ML-r2SCAN with HSE06's shift predicts that non-crystalline La0.41Zr0.34Mg0.25O0.74N0.54 (remark: a learned potential made the glass; this method failed a lab check) has a predicted Tauc band gap of 3.11 eV. ML-r2SCAN with HSE06's shift gives amorphous Pt95Zr5 oxide (remark: a learned potential made the glass; this method failed a lab check) a predicted Tauc band gap of 3.55 eV. ML-r2SCAN with HSE06's shift gives non-crystalline La2O3–ZrO2–Y2O3 (42.2 mol% La2O3, 43.8 mol% ZrO2, 14.1 mol% Y2O3) (remark: a learned potential made the glass; this method failed a lab check) a predicted Tauc band gap of 5.18 eV. ML-r2SCAN with HSE06's shift predicts that amorphous C97Al3 oxide (remark: a learned potential made the glass; this method failed a lab check) has a predicted Tauc band gap of 6.64 eV. ML-r2SCAN with HSE06's shift predicts that amorphous Si81Ge19 oxynitride with 67% N (remark: a learned potential made the glass; this method failed a lab check) has a predicted Tauc band gap of 4.28 eV. ML-r2SCAN with HSE06's shift predicts that amorphous Nb89Ta4Se4La3 oxide (remark: a learned potential made the glass; this method failed a lab check) has a predicted Tauc band gap of 4.14 eV. ML-r2SCAN with HSE06's shift gives non-crystalline Ge9Sb42Se49 (at.%) (remark: a learned potential made the glass; this method failed a lab check) a predicted Tauc band gap of 0.88 eV. ML-r2SCAN with HSE06's shift gives amorphous Si80Sr20 oxynitride with 62% N (remark: a learned potential made the glass; this method failed a lab check) a predicted Tauc band gap of 4.73 eV.